Crystal, Space group, System, Theory, Electron effective mass m* [m₀]
Fe₂PtSe₉, P2₁, -, ML-DFT-r2SCAN, 1.37
Rb₃CeIr₂S₆, C2/m, -, ML-r2SCAN+rVV10, 1.75
C₆H₁₆Cl₂N₂O₃, P2₁, -, ML-r2SCAN+rVV10, 4.5
C11H18N6, P-1, -, ML-DFT-r2SCAN, 5.9
MgBi₂SnO₆, R3, -, ML-DFT-r2SCAN, 0.82
C₇H₁₀B₂O₅, P-1, -, ML-r2SCAN+rVV10, 5.0
Ca₂(OH)₃F, Pnma, -, ML-DFT-r2SCAN, 0.55
RbSr₃AcTiSe₁₃, P-1, -, ML-r2SCAN+rVV10, 1.82
CsTlTiSe3, P-1, -, ML-r2SCAN+rVV10, 4.5
CaLaCrSnO₆, P2₁2₁2, -, ML-r2SCAN+U, 1.00
Cs2Na4Be2O5, C2/m, -, ML-DFT-r2SCAN, 0.43
Na₄GaSiWO₈, P1, -, ML-r2SCAN+rVV10, 2.61
LaZnB5O10, P1, carriers: electrons, "ML-HSE06 with spin-orbit coupling where it matters, over all directions", 6.2
C₂₀H₁₂Br₂N₂, Pccn, -, ML-r2SCAN+rVV10, 4.1
TeH₂₇C₂₈BrO₅, P-1, -, ML-r2SCAN+rVV10, 9.0
Si6H4Cl2B2NiO, P2/c, -, ML-r2SCAN+rVV10, 0.93